Estimated by a model fitted to DFT

β-Ga2O3, complex of substitutional K on the Ga sublattice and Mg replacing a Ga atom by ML-predicted HSE06 (remark: shallow levels aren't counted) → transition level above valence band (0/-1) 1.26 eV
Hf0.5Zr0.5O2 in hafnia's polar orthorhombic form, with Hf and Zr in alternate (001) planes, complex of the Hf vacancy and Zn on the Zr sublattice at nearest-neighbour separation by ML-estimated HSE06 (remark: shallow levels aren't counted) → -4/-6 level, VBM-referenced 2.33 eV